{"compound": "AlNi₂Sc (100)", "space_group": "Fm3̄m", "method": "ML-r²SCAN+rVV10", "work function [eV]": 4.36}
{"compound": "Si(110) covered by RhGa, with Pd segregation", "method": "ML-r²SCAN with HSE06 band edges", "remark": "this method failed a lab check", "electron barrier [eV]": 0.66}
{"compound": "As₂CaZn", "space_group": "P4/nmm", "method": "ML-r2SCAN", "bulk modulus [GPa]": 61}
{"compound": "Ge₂As₂Te₅(0001) (P3̄m1) on Rb₃AuO(110) (Pm3̄m)", "method": "ML-r²SCAN+rVV10", "remark": "this method failed a lab check", "work of separation [J/m²]": 0.40}
{"compound": "Fm-3m CaO(100) on Cmce Ba2PdF6(100)", "method": "ML-r²SCAN+rVV10 with HSE06 band edges", "valence offset (film less substrate) [eV]": 1.53}
{"compound": "Y₂Ge₂O₇(100) (P4₃2₁2) on top of Rb₂PaF₇(001) (C2/c)", "method": "ML-r²SCAN+rVV10 with HSE06 band edges", "valence offset (film less substrate) [eV]": 1.57}
{"compound": "AgB₈Hf₂In₅S₂₄", "space_group": "R3̄", "method": "ML-r2SCAN", "electronic permittivity by r2SCAN": 6.27}
{"compound": "Mg₀.₈Hf₀.₂O₀.₈₇N₀.₂₂ in contact with Si", "method": "ML-r²SCAN with hybrid band edges", "remark": "a learned potential made the glass; this method failed a lab check", "electron barrier [eV]": 1.12}
{"compound": "amorphous SiO2/HfO2 with an oxide layer of 75% Po and 25% Sc", "method": "ML-r2SCAN", "remark": "a learned potential made the glass; this method failed a lab check; the HfO2 is largely crystalline", "threshold shift [V]": -0.777}
{"compound": "AgPb₄Rb₃", "space_group": "Pmmn", "method": "ML-r2SCAN", "predicted band gap [eV]": 0.61}
{"compound": "FN₂O₄P", "space_group": "C2/m", "method": "ML-r2SCAN", "energy of formation [eV/atom]": -1.15}
{"compound": "Ta", "space_group": "Fd3̄m", "system": "aluminum dissolved at low concentration", "method": "ML-r2SCAN", "heat of solution from its element [eV]": -0.55}
{"compound": "monolayer BiOCl on Tl(0001)", "method": "ML-r²SCAN+rVV10", "unrelaxed work of separation [J/m²]": 0.33}
{"compound": "a-Al₂O₃–In₂O₃–WO₃–HfO₂ (46.2 mol% Al₂O₃, 24.8 mol% In₂O₃, 15.4 mol% WO₃, 13.7 mol% HfO₂)", "method": "ML-r2SCAN", "remark": "a learned potential made the glass", "static dielectric constant": 12.2}
{"compound": "Nb₂Pt₅Rh₅", "space_group": "C2/m", "method": "ML-r2SCAN", "bulk modulus [GPa]": 270}
{"compound": "Cu₂F₇KTl₂", "space_group": "I4/mmm", "method": "ML-r²SCAN+U and HSE06", "electronic permittivity": 3.09}